Machine-learning estimates for materials that may not exist (not first-principles results).

[ML-r2SCAN+rVV10] a-(B2O3)0.372(Al2O3)0.281(CaO)0.347 (remark: a learned potential made the glass): density ρ = 2.58 g/cm³